Compound  Space group  Case  Functional  Remark  Result
Zr₃Zn electrode on a-HfO₂  -  -  ML-DFT (r2SCAN)  a learned potential made the glass  unrelaxed work of separation 3.28 J/m2
CaSc₂BeAg₂F₁₂  C2/c  -  ML-DFT (r2SCAN)  -  static relative permittivity 7.7
CsVBiSe3  P4/mmm  -  ML-DFT (r2SCAN)  -  ω_p 2.10 eV
Sc5Al2Te2  Cmce  Al and Te on each other's sites, charge: 0  ML-DFT (r2SCAN)  -  defect formation energy E_form of a closely spaced antisite pair 1.11 eV
I-4 ZnAl2Te4(100) on Fdd2 Ba3P4(110)  -  -  ML-r2SCAN+rVV10 with HSE06 band edges  -  VBO (ZnAl₂Te₄ relative to Ba₃P₄) -0.86 eV
amorphous Sb37Si12Nb51  -  -  ML-r2SCAN with HSE06's shift  a learned potential made the glass; this method failed a lab check  estimated optical band gap (Tauc) 2.16 eV
Lu₃Co₂Ga₃O₁₂  P4/mmm  -  ML-r2SCAN, quasi-harmonic to first order  -  r²SCAN orientation-averaged coefficient of linear thermal expansion at 300 K 6.8 ppm/K
copper  Fm-3m  Fe as a dilute alloying solute  ML-DFT (r2SCAN)  -  enthalpy of solution from the pure element 0.73 eV
BiMnNbO₅  P-1  -  ML-r2SCAN+U  without LO-TO splitting  highest optical phonon frequency at Γ 860 cm⁻¹
InAs₀.₇₅P₀.₀₆₂₅Sb₀.₁₈₇₅/Al₀.₆₈₇₅In₀.₃₁₂₅As heterojunction grown on GaSb(001)  -  -  ML-HSE06+SOC  this method failed a lab check  VBO (InAs₀.₇₅P₀.₀₆₂₅Sb₀.₁₈₇₅ relative to In₀.₃₁₂₅Al₀.₆₈₇₅As) 0.28 eV
amorphous SiO₂/HfO₂ interface modified by an oxide layer of 75 at.% Ac and 25 at.% Rb on a cation basis  -  -  ML-DFT (r2SCAN)  a learned potential made the glass; this method failed a lab check; the HfO2 is largely crystalline  V_t shift -0.961 V
Ti3TaMo8  Immm  -  ML-DFT (r2SCAN)  -  ρ(300 K) 9.8 uOhm cm